{"formula": "YCoAuSn", "sg": "P-3m1", "xc": "ML-r²SCAN", "ħω_p [eV]": 3.10}
{"formula": "amorphous P36S64", "xc": "ML-r2SCAN+rVV10", "remark": "a learned potential made the glass", "density [g/cm³]": 2.29}